# Estimates from a network trained on simulations (not simulated directly)

[ML-DFT-r2SCAN] Nb1 Ni2 Si1 (Fm-3m) (remark: without LO-TO splitting): top optical phonon = 269 cm-1
[an ML model of a dielectric-dependent hybrid+SOC] KTaO3/LaScO3 heterojunction on a (001) PrScO3 substrate (remark: this method failed a lab check): hole barrier from the first layer into the second = 0.02 eV
[ML-DFT-r2SCAN] amorphous P7Se62Te31 (remark: a learned potential made the glass): static dielectric constant = 18.6
[ML-r2SCAN+rVV10] Br6 Ca2 Na1 Tl1 (R3): mean electron mass = 1.25 m_e